Predictions of a model fitted to DFT for materials that may not exist (not simulated directly)

| crystal | symmetry | method | total infrared intensity [km/mol] |
|---|---|---|---|
| rhombohedral RuMnF6 | R-3 | ML-r2SCAN | 2660 |